Properties predicted by machine learning for known or invented materials (not calculations).

According to ML-DFT-r2SCAN, the Ag host with Na solute at T = 600 K has a Gibbs free energy of grain boundary segregation of -0.25 eV.

According to an ML model of a dielectric-dependent hybrid + SOC, the BaTiO₃–K₀.₅Ag₀.₅NbO₃ heterointerface, strained to Sr₀.₅Pb₀.₅Hf₀.₇₅Ti₀.₂₅O₃ (001) (remark: this method failed a lab check) has a conduction band offset Ec(K₀.₅Ag₀.₅NbO₃) − Ec(BaTiO₃) of -0.35 eV.

According to ML-DFT-r2SCAN, RhAsSb (space group P4/nmm) has a shear modulus of 65 GPa.

At the ML-r²SCAN+rVV10 level, amorphous 31.9La₂O₃–55.1HfO₂–13Al₂O₃ (mol%) (remark: a learned potential made the glass) shows a material density of 6.98 g/cm³.

At the ML-r²SCAN with HSE06's shift level, amorphous P39Al30H28Ta3 oxide (remark: a learned potential made the glass; this method failed a lab check) shows an estimated optical band gap (Tauc) of 6.53 eV.

According to ML-r²SCAN, quasi-harmonic to first order, RaCa2O3 (space group P-3m1) has a mean linear thermal expansion coefficient at room temperature from r2SCAN of 14.7 ppm/K.

According to ML-DFT-r2SCAN, KMgO₂ (space group #10) has an E_f of -1.90 eV atom⁻¹.

According to ML-r²SCAN+rVV10, a (001) slab of AuLuPbS₃ (space group #63) (from the bulk band edges) has a valence band maximum below the vacuum level of 5.09 eV.

According to ML-r²SCAN+rVV10, the PtSe₂ monolayer/Au(110) interface has an unrelaxed W_sep of 0.95 J/m^2.

According to ML-DFT-HSE06, Ag₃Te₄Ti (space group #65) has an estimated band gap Eg of 0.00 eV.

At the ML-r²SCAN+rVV10 level, amorphous Sb oxynitride with 19% N (remark: a learned potential made the glass) shows a ΔEf of -1.31 eV atom⁻¹.

According to an ML model of the study of a defect (r²SCAN, against HSE06's band edges), Ti on Nb's site in Li4Ta3NbO12 (space group R3) (remark: further charges may be stable) has a defect formation energy at mid-gap under the most favorable growth conditions of -0.26 eV.

At the ML-DFT-r2SCAN level, amorphous 57.3SiO₂–27.4Al₂O₃–15.3MgO (mol%) (remark: a learned potential made the glass) shows an estimated band gap (tail states included) of 4.39 eV.

At the ML-DFT-HSE06 level, V on La's site in La3CuSnSe7 (space group P63) (remark: further charges may be stable) shows a (0/-) charge transition level above the VBM of 0.83 eV.

At the ML-HSE06+D3 level, CaGa₃P₅ (space group #123) (remark: without LO-TO splitting) shows a top zone-centre optical mode of 449 cm^-1.

According to ML-DFT-HSE06, CrNa₂NpO₇ (space group #40) has an estimated band gap Eg of 3.23 eV.

According to ML-DFT-r2SCAN, amorphous 66.2SiO₂–14.4Al₂O₃–10.6B₂O₃–8.8MgO (mol%) (remark: a learned potential made the glass) has a static relative permittivity εr of 4.76.

At the ML-r²SCAN+D3 level, a-As₁₀Ge₁₆Te₁₇Se₅₇ (remark: a learned potential made the glass) shows a formation energy E_f of -0.07 eV atom⁻¹.

According to ML-DFT-r2SCAN, AuLi₂RhSe₄ (space group #12) has an electron effective mass of 0.43 m0.

At the ML-DFT-r2SCAN level, Ba2CaY6P3 (space group Pm) shows a room-temperature resistivity of 130 uOhm cm.

At the ML-DFT-r2SCAN level, BaO₉Ta₇ (space group #123) shows an estimated band gap Eg of 0.00 eV.

According to ML-DFT-r2SCAN, Al₂HfO₇Sr₂ (space group #113) (temperature: 300) has a Tr(κL)/3 of the isotopically pure material at room temperature (BTE, r2SCAN functional) of 2.26 W/(m K).

According to ML-r²SCAN+rVV10, a-N₄₉Si₄₀O₁₁ (3.077 g/cc) (remark: a learned potential made the glass) has a Young modulus of 265 GPa.

At the ML-r²SCAN+rVV10 level, a-Sb₂₆As₁₉Se₅₁In₄ (remark: a learned potential made the glass) shows a ΔEf of -0.15 eV atom⁻¹.